# Properties predicted by machine learning for materials that may not exist

* rhombohedral In₃ScRb₄S₈ (R-3m, no. 166): ML-r2SCAN electron effective mass 0.5 m_e
* monoclinic Mg₃Rb₂H₈ (C2/m, no. 12): ML-r2SCAN electron effective mass 0.6 m_e
* monoclinic Ba₂SiTe₄ (P2₁/m, no. 11): ML-r2SCAN electron effective mass 0.7 m_e
* triclinic SnHf₃O₈ (P1, no. 1): ML-r2SCAN electron effective mass 1.0 m_e
* BiAlTeO6 (P-31c): ML-r2SCAN+rVV10 electron effective mass 0.6 m_e
* hexagonal Sr₄OBr₆ (P6₃mc, no. 186): ML-HSE06 with spin-orbit coupling where it matters, over all directions electron effective mass 0.3 m_e
* trigonal Sn₃Ag₄Zn₁₈Mg₇S₃₂ (P-3, no. 147): ML-r2SCAN electron effective mass 0.5 m_e
* orthorhombic TiBeSr₂S₅ (Cmc2₁, no. 36): ML-r2SCAN electron effective mass 1.1 m_e